formula & space group & functional & spin polarization of the current [%] \\
\hline
orthorhombic La$_{6}$Ni$_{2}$Pd & No. 71 & ML-r2SCAN & 1 \\
tetragonal Mn$_{4}$Ir$_{15}$Ga & No. 123 & ML-r2SCAN & 7 \\